Estimated by a model fitted to DFT

theta-Al$_{2}$O$_{3}$, interstitial Mn atom next to an interstitial vanadium atom by estimated HSE06 (remark: shallow levels aren't counted) → E$_{CBM}$ - E(+5/+4) 6.11 eV
h-BN (P63/mmc), nearest-neighbor pair of In on the B site and substitutional Ca on the B sublattice by ML-HSE06 (remark: shallow levels aren't counted) → transition level below conduction band (0/-1) 3.03 eV
monoclinic HfO2, La_Hf-Hf_i complex by ML-predicted HSE06 (remark: shallow levels aren't counted) → +2/+1 transition level relative to the CBM (downward) 1.71 eV
wurtzite GaN, nearest-neighbor pair of a Zn_Ga substitution and Mn substituting for Ga by ML-estimated HSE06 (remark: shallow levels aren't counted) → E_C − ε(-1/-2) 0.92 eV
zircon, ZrSiO4, Y occupying one Zr site with the Ga_O substitutional defect as its nearest neighbour by ML-predicted HSE06 (remark: shallow levels aren't counted) → +4/+2 level below the conduction band minimum 4.55 eV
monoclinic Ga2O3, In on Ga's site next to interstitial Cr by ML-estimated HSE06 (remark: shallow levels aren't counted) → depth of the +1/0 level below the CBM 0.43 eV
silicon, 1NN complex of the F_Si substitutional defect with a single Si vacancy by surrogate HSE06 (remark: shallow levels aren't counted) → distance of the +2/+1 level below the conduction band 0.98 eV